Surrogate-model predictions for materials that may not exist

1. LuScCrO$_6$ (space group Pnnm): ML-r²SCAN hole mass 2.68 m_e
2. LiZrIrSn (space group F-43m): ML-r²SCAN hole mass 0.77 m_e